ML-r²SCAN predicts that V₂Co₃Rh₃ (Pm) has a plasma frequency of 3.2 eV. ML-HSE06 with spin–orbit coupling predicts that the interface of AlGaSb (Al content 37.5%) with Al₀.₄₃₇₅Ga₀.₅₆₂₅As₀.₀₆₂₅Sb₀.₉₃₇₅, strained to GaSb (001) (remark: this method failed a lab check) has an electron barrier from the first layer into the second of 0.0 eV. ML-r²SCAN predicts that LiW₃Ru₄(103) surface (I4/mmm) has a work function of 4.2 eV. ML-r²SCAN predicts that Ag/Mn site exchange in Ba₂AgMn₃ (Fmmm) (charge: 0) has an energy to exchange two nearby atoms of 0.0 eV. ML-r²SCAN predicts that AgMgPO₄ (P-1) has an electronic permittivity of 3.1. an ML model of a learned potential predicts that Si₈Sb₃₆Te₂₁Se₃₅ glass has a density of 5.1 g/cm³. ML-r²SCAN predicts that KMnH3 (P63/mmc) has a hole mass of 4 m_e. ML-r²SCAN gives Ba2Rh5B4 (Fmmm) a mean linear thermal expansion at 300 K of 9 ppm/K.